Surrogate-model predictions for real and hypothetical materials (not first-principles results):

We ran an ML model of a dielectric-dependent hybrid + SOC on β-(Al₀.₂₅Ga₀.₇₅)₂O₃/β-AlIn₀.₅Ga₀.₅O₃, (001) orientation, at the in-plane lattice constant of β-In₀.₂₅Ga₁.₇₅O₃ (remark: this method failed a lab check) and found that its hole barrier from the first layer into the second is 0.08 eV.